{"formula": "In0.875Ga0.125As/Al0.9375Ga0.0625As0.75P0.25 heterostructure (substrate: InP(001))", "xc": "ML-HSE06 + spin-orbit coupling", "remark": "this method failed a lab check", "valence band offset of In0.875Ga0.125As with respect to Al0.9375Ga0.0625As0.75P0.25 [eV]": 0.5}
{"formula": "Nb2InBi3O6", "sg": "P-62c, #190", "case": "V_O (q = 0) defect, O-rich chemical potentials", "xc": "ML-PBEsol", "energy of formation [eV]": 4.3}
{"formula": "Ba2CrO4", "sg": "I4/mmm, #139", "xc": "ML-r²SCAN+U", "bulk elastic modulus [GPa]": 112}
{"formula": "film of monoclinic CaGa4O7(20-1) on rhombohedral Ca2AsI(10-14)", "xc": "ML-r²SCAN+rVV10", "remark": "this method failed a lab check", "W_sep [J/m²]": 1.4}
{"formula": "Cs2NbNpO6", "sg": "Fm-3m, #225", "xc": "ML-r2SCAN", "hole mass [m_0]": 5}
{"formula": "C7H3F2NO", "sg": "P-1, #2", "xc": "ML-r²SCAN+rVV10", "predicted bandgap [eV]": 2.7}
{"formula": "MgPd2Sb2", "sg": "Pmmn, #59", "xc": "ML-PBEsol", "modulus of elasticity in shear [GPa]": 26}
{"formula": "CdSePuO6", "sg": "C2/c, #15", "xc": "ML-r2SCAN", "high-frequency dielectric constant ε∞ (r2SCAN)": 5.0}
{"formula": "O solute in hcp Co at 650 K", "xc": "ML-r2SCAN", "ΔG_seg (bulk → GB) [eV]": -0.9}
{"formula": "K(110)–AlF3(11−20) interface", "xc": "ML-r²SCAN+rVV10 with HSE06 band edges", "n-type Schottky barrier [eV]": 1.2}
{"formula": "VPd3 contact to CdS(000-1)", "xc": "ML-r2SCAN", "interfacial energy γ [J/m²]": 0.6}
{"formula": "NaCl·H2O", "sg": "Pmma, #51", "xc": "ML-r2SCAN", "isotopically pure average lattice thermal conductivity at 300 K (r2SCAN, BTE) [W m⁻¹ K⁻¹]": 2.0}